A fitted model's guesses for materials that may not exist:

orthorhombic In2BaTe4 [Cccm]; ML-DFT (r2SCAN) (remark: without LO-TO splitting); ω_max(Γ) 189 cm-1
glassy germanium-antimony-selenium-sulfur (6 at.% Ge, 15 at.% Sb, 22 at.% Se and 57 at.% S); ML-r²SCAN+rVV10 (remark: a learned potential made the glass); energy of formation ΔEf -0.05 eV per atom
BaCa2Hg7Ge2 [R-3m]; ML-DFT (r2SCAN); Drude plasma frequency 3.82 eV
interface between In(101) and fluorite-type BaF2(111); ML-r²SCAN+rVV10 with HSE06 band edges; Ec − EF at the interface 3.01 eV
orthorhombic Au2Ba [Imma], neutral missing barium atom (V_Ba), μ_Ba at the Ba-rich limit; ML-DFT (r2SCAN); defect formation energy 3.24 eV
rhombohedral SnTiCl6(01-12) surface [R-3]; ML-r²SCAN+rVV10; VBM depth below vacuum 6.91 eV
orthorhombic Sn2ZrTe4 [Pbam]; ML-r²SCAN+rVV10; modulus of elasticity in shear 9.9 GPa
diamond(111) contacted by TiGa3; ML-DFT (r2SCAN); interface energy 3.04 J/m2
trigonal CdSrAsH [P3m1]; ML-DFT (r2SCAN); me* 0.154 mₑ
monoclinic InNaS2 [C2/c], temperature: 300; ML-DFT (r2SCAN); lattice contribution to the thermal conductivity at 300 K (directional average, single isotope per element, r2SCAN + BTE) 1.47 W/mK
orthorhombic Co6MnCr5 [Cmmm]; ML-DFT (r2SCAN); estimated bandgap 0.00 eV
tetragonal Ni2SmP2 [I4/mmm]; ML-DFT (r2SCAN); Drude plasma frequency 4.39 eV
Fm-3m Al(110) on P63mc ZnO(10-10); ML-r²SCAN+rVV10 with HSE06 band edges (remark: this method failed a lab check); Ec − EF at the interface -0.16 eV
orthorhombic Ga2CaSe2S2(011) surface [Cccm]; ML-r²SCAN+rVV10; VBM depth below vacuum 6.53 eV
Sr2Ni16Ga [R3m]; ML-DFT (r2SCAN); modulus of elasticity in shear 68 GPa
In0.5625Al0.0625Ga0.375As/ZnxMg1−xSe (x = 0.75) interface on InP(110); ML-HSE06+SOC (remark: this method failed a lab check); conduction-band edge of Zn0.75Mg0.25Se above that of In0.5625Al0.0625Ga0.375As 0.46 eV
monoclinic MgV2O6 (magnesium metavanadate) [C2/m], at T = 300 K; ML-r²SCAN+rVV10; phonon thermal conductivity of the isotopically pure crystal 5.6 W/mK
monolayer ZrSe2 on RhTe2; ML-r²SCAN+rVV10 with HSE06 band edges (remark: this method failed a lab check); Ec − EF at the interface 0.27 eV
cubic ordered Hg0.25Cd0.75S(110) surface [P-43m]; an ML model of the study of adsorption in HSE06+D4 (starting from r²SCAN+rVV10's structures); adsorption energy of sulfur from HSE06 with the D4 dispersion correction 0.68 eV
La6Zn3In [P21/m]; ML-DFT (r2SCAN); Drude plasma frequency 1.60 eV
interface between Pb(001) and calcite-type MgCO3(10−14); ML-r²SCAN+rVV10 (remark: this method failed a lab check); interface separation energy 0.28 J/m2
tetragonal Sr3Ti2O7(001) grown on cubic GaAs(111)B, fit 2; ML-r²SCAN+rVV10 (remark: this method failed a lab check); work of separation per unit area 1.09 J/m2
glassy Ta-Hf-Sc-O (cation ratio Ta:Hf:Sc = 59:29:12); ML-r²SCAN+rVV10 (remark: a learned potential made the glass); elastic modulus 110 GPa
Ir on AlSb(110); ML-DFT (r2SCAN); interface energy 0.03 J/m2
Ba(110) on Ta2O5(100) (B-type pentoxide structure); ML-r²SCAN+rVV10 (remark: this method failed a lab check); interface separation energy 1.60 J/m2
KSbO3/NaTaxNb1−xO3 (x = 0.25) interface on YAlO3(001); an ML model of a dielectric-dependent hybrid+SOC (remark: this method failed a lab check); conduction-band edge of NaTa0.25Nb0.75O3 above that of KSbO3 2.16 eV
BaSi6 on β-Ga2O3(001); ML-r²SCAN with HSE06 band edges (remark: this method failed a lab check); Ec − EF at the interface -0.21 eV
ZnSe(001) contacted by PtSn; ML-r²SCAN with HSE06 band edges (remark: this method failed a lab check); Ec − EF at the interface 1.13 eV
InxGa1−xAs (x = 0.0625)/AlAs1−xPx (x = 0.25) interface on GaAs(001); ML-HSE06+SOC (remark: this method failed a lab check); conduction-band edge of AlAs0.75P0.25 above that of In0.0625Ga0.9375As 0.06 eV
trigonal Nb8Sc3Tl2C4S14 [P-3]; ML-DFT (r2SCAN); modulus of elasticity in shear 24.6 GPa
tetragonal BiVO4 (BVO) [I41/a], ruthenium replacing vanadium (Ru_V), in the growth environment that most promotes this defect; ML-r²SCAN with HSE06 band edges (remark: further charges may be stable); defect formation energy E^f for a mid-gap Fermi level 0.73 eV
Cs9KRb2Na4Li2As6 [P-1]; ML-r²SCAN+rVV10; hole effective mass 4.1 mₑ